bismuth triborate (P2_1/c, no. 14), v_B by ML-r2SCAN with HSE06 band edges (remark: further charges may be stable) => trap level E_t − E_v (+/0) 1.38 eV
Sr2GeSe3 (C2/c, no. 15), Ge_Se by ML-HSE06 (remark: further charges may be stable) => trap level E_t − E_v (+/0) 1.06 eV
Al24Ge5TcO48 (P2/m), V on Ge's site by ML-HSE06 (remark: further charges may be stable) => trap level E_t − E_v (+/0) 0.96 eV
Cd4OS3 (Pmn2_1, no. 31), In_Cd by ML-HSE06 (remark: further charges may be stable) => trap level E_t − E_v (+/0) 1.78 eV
GeSiC2 (P3m1, no. 156), S_C by ML-r2SCAN with HSE06 band edges (remark: further charges may be stable) => trap level E_t − E_v (+/0) 2.51 eV
lutetium tantalate (C2/c, no. 15), Zr_Lu by ML-r2SCAN with HSE06 band edges (remark: further charges may be stable) => trap level E_t − E_v (+/0) 4.88 eV
lanthanum tungsten nitride (Pc, no. 7), H_i by ML-DD-RSH-CAM (remark: further charges may be stable) => trap level E_t − E_v (+/0) 1.61 eV
Ho2CrO5 (C2/c), Li on Cr's site by ML-DD-RSH-CAM (remark: further charges may be stable; 4f levels left out) => trap level E_t − E_v (+/0) 1.67 eV
Mg2HgZnS4 (Pmn2_1, no. 31), S_Zn by ML-DD-RSH-CAM (remark: further charges may be stable) => trap level E_t − E_v (+/0) 1.38 eV
MgAl3SiAs5 (C2221), interstitial As by ML-r2SCAN with HSE06 band edges (remark: further charges may be stable) => trap level E_t − E_v (+/0) 0.87 eV
Lu2WO6 (P2/c), Zr on Lu's site by ML-HSE06 (remark: further charges may be stable) => trap level E_t − E_v (+/0) 3.86 eV
CuInSiS4 (I-4), Sn on In's site by ML-r2SCAN with HSE06 band edges (remark: further charges may be stable) => trap level E_t − E_v (+/0) 1.63 eV
ScSb3Te6 (R-3m, no. 166), Te_Sc by ML-r2SCAN+rVV10 with HSE06 band edges (remark: further charges may be stable) => trap level E_t − E_v (+/0) 0.47 eV
Sr4As2S (I-42d, no. 122), v_S by ML-HSE06 (remark: further charges may be stable) => trap level E_t − E_v (+/0) 1.40 eV
ZrSn7O16 (Immm, no. 71), Sn_i by ML-HSE06 (remark: further charges may be stable) => trap level E_t − E_v (+/0) 3.22 eV
orthorhombic zirconium tungsten phosphate, F_O by ML-r2SCAN with HSE06 band edges (remark: further charges may be stable) => trap level E_t − E_v (+/0) 3.94 eV
KC3O4N3 (C2/c, no. 15), Ba_K by ML-HSE06 (remark: further charges may be stable) => trap level E_t − E_v (+/0) 1.31 eV
Cs8Zn3BeTi4O16 (C2, no. 5), O_i by ML-HSE06 (remark: further charges may be stable) => trap level E_t − E_v (+/0) 0.68 eV
barium orthoborate (P1, no. 1), Ge_B by ML-HSE06 (remark: further charges may be stable) => trap level E_t − E_v (+/0) 2.50 eV
barium zincate (P3_121, no. 152), Al_Zn by ML-HSE06 (remark: further charges may be stable) => trap level E_t − E_v (+/0) 3.95 eV
RaGd2Mg2Ge4O14 (Fdd2, no. 43), P_Ge by ML-HSE06 (remark: further charges may be stable) => trap level E_t − E_v (+/0) 4.87 eV
Cu2CdGeSe3S (Cm, no. 8), In_Cd by ML-DD-RSH-CAM (remark: further charges may be stable) => trap level E_t − E_v (+/0) 1.38 eV
Ba3Si4P6 (P21/m), O on P's site by ML-r2SCAN+rVV10 with HSE06 band edges (remark: further charges may be stable) => trap level E_t − E_v (+/0) 1.17 eV
Cd2GeSiAs4 (I-4, no. 82), Al_Si by ML-HSE06 (remark: further charges may be stable) => trap level E_t − E_v (+/0) 0.01 eV